About these data: all values are estimated by a machine-learned model of the named method and are neither calculated nor measured. Some random noise has been added.

For F on the Si site paired with the Cr interstitial in zinc-blende Si₀.₅Ge₀.₅ (modeled as an ordered alloy), estimated HSE06 hybrid DFT gives the binding energy (positive if they attract) (between neutral defects) as 2.22 eV.
The estimated HSE06 hybrid DFT result for the binding energy Eb (isolated defects minus complex) for neutral defects of a nearest-neighbor Nb_i–Na_Si pair in diamond cubic elemental silicon (Fd-3m) is 2.9 eV.
Estimated HSE06 hybrid DFT | the complex formed by a substitutional manganese atom and interstitial vanadium in silicon | binding energy (positive if they attract) (between neutral defects) | about 2.9 eV
In the case of F on Si's site next to La on Si's site in diamond cubic Si (Fd-3m), the binding energy (positive if they attract) (between neutral defects) from estimated HSE06 hybrid DFT is about 4.4 eV.
Estimated binding energy (positive if they attract) (between neutral defects) for Ag on Si's site next to Re on Si's site in diamond cubic Si (Fd-3m) (estimated HSE06 hybrid DFT): 0.5 eV.
System: diamond-cubic Ge (Fd-3m) containing Ti at an interstitial site attached to a cluster of two Zn substituted next to a vacancy (remark: all defects neutral); functional: estimated HSE06 hybrid DFT; interstitial-to-cluster binding energy: about 2.4 eV.
Estimated HSE06 hybrid DFT pair binding energy for neutral defects (isolated defects minus complex) for interstitial Al next to interstitial Zr in zinc-blende SiGe (F-43m, an ordered alloy): about 1.4 eV.
The value we adopt for the estimated HSE06 hybrid DFT pairing energy (neutral pair from neutral constituents, energy released on pairing) of interstitial Al next to interstitial Cu in zinc-blende SiGe (F-43m, an ordered alloy) is 0.2 eV.
The value we adopt for the estimated HSE06 hybrid DFT binding energy (positive if bound) for neutral defects of a defect pair of a monovacancy and an interstitial Mo atom (V_Ge–Mo_i) in α-Ge is 2.8 eV.
In this work, the interstitial binding energy (relative to the existing neutral cluster and a distant neutral interstitial, positive if bound) for a single Li interstitial bound to a vacancy whose nearest neighbours include one N in diamond cubic silicon at the estimated HSE06 hybrid DFT level is about 2.5 eV.
If you need the association energy (positive means attraction) for neutral defects for a Mn(i)-Ba(Ge) pair in zinc-blende SiGe (atomically ordered alloy), estimated HSE06 hybrid DFT gives about 2.51 eV.
The estimated HSE06 hybrid DFT value of the pair binding energy (positive means attraction) for neutral pair from neutral constituents for Al on Ge's site next to Y on Si's site in zinc-blende SiGe (F-43m, an ordered alloy) is about 0.86 eV.
For the Sb2V complex in germanium with interstitial Li attached, the trap binding energy (last interstitial only, all species neutral, positive if trapped) expected from estimated HSE06 hybrid DFT is about 1.13 eV.
In the case of the vacancy-dopant cluster CPV in diamond cubic Si (Fd-3m) (remark: all defects neutral), the total cluster binding energy from estimated HSE06 hybrid DFT is 2.28 eV.
Next is interstitial Al trapped by a single Sn2V defect in diamond-cubic Ge (Fd-3m) (remark: all defects neutral), where estimated HSE06 hybrid DFT puts the interstitial-to-cluster binding energy at about 3.92 eV.
